Properties predicted by machine learning:

Compound	Theory	Remark	Result
Rh with Co in solid solution (450 K)	ML-r2SCAN	-	ΔG$_{seg}$ at grain boundaries -0.18 eV
SbAsO$_3$ in bilayer form	ML-r2SCAN+rVV10	this method failed a lab check	work of adhesion 0.358 J/m^2